Approximate values from a learned model for real and hypothetical materials (not first-principles results):

a-Ge₁₃Si₁₅As₁₆S₅₆ (at.%) by ML-r2SCAN with HSE06's shift (remark: a learned potential made the glass; this method failed a lab check) → estimated band gap energy by the Tauc method 2.07 eV
PtSnTe (Pca2₁), (010) surface, from the bulk band edges by ML-r²SCAN → valence band maximum below the vacuum level 5.17 eV